Approximate values: calculated results with some random noise added.

The approximate r2SCAN+rVV10 with HSE06 band edges number for the electron barrier from the lower sheet into the upper of a BiITe/ZrNCl van der Waals heterostructure is about -0.3 eV.
Turning to a W0.5Mo0.5Se2/GaS van der Waals heterostructure, the approximate r2SCAN+rVV10 with HSE06 band edges electron barrier from the lower sheet into the upper amounts to -0.32 eV.
If approximate r2SCAN+rVV10 with HSE06 band edges is used for arsenene on PtO2, the resulting electron barrier from the lower sheet into the upper is 0.78 eV.
The table lists the approximate r2SCAN+rVV10 with HSE06 band edges electron barrier from the lower sheet into the upper for MoSeTe on Mo0.5W0.5S2 as 0.64 eV.
For AlOCl on Mo0.75W0.25S2, we find the approximate r2SCAN+rVV10 with HSE06 band edges electron barrier from the lower sheet into the upper to be about 2.66 eV.
In the approximate r2SCAN+rVV10 with HSE06 band edges description of GeI2 on PtSe2, the electron barrier from the lower sheet into the upper is about 0.48 eV.
Question: For a PtTeSe/MoTeS van der Waals heterostructure, what is the electron barrier from the lower sheet into the upper in approximate r2SCAN+rVV10 with HSE06 band edges? Answer: about 0.23 eV.
In this work, the electron barrier from the lower sheet into the upper for a BiTeBr/WSe2 van der Waals heterostructure (remark: unreliable, as it has next to no gap) at the approximate r2SCAN+rVV10 with HSE06 band edges level is about -2.01 eV.
Approximate r2SCAN+rVV10 with HSE06 band edges electron barrier from the lower sheet into the upper for Mo0.75W0.25Te2 on PtTe2: about 0.43 eV.
Modelling a GeH/BiTeI van der Waals heterostructure (remark: unreliable, as it has next to no gap) with approximate r2SCAN+rVV10 with HSE06 band edges, one finds that the electron barrier from the lower sheet into the upper is about 2.0 eV.
